Machine-learning estimates, not calculations

| Formula | Theory | Remark | Work of interfacial separation [J m-2] |
|---|---|---|---|
| Dy(10-10)/Na₂S(111) | surrogate r2SCAN+rVV10 | this method failed a lab check: work of separation | 0.7 |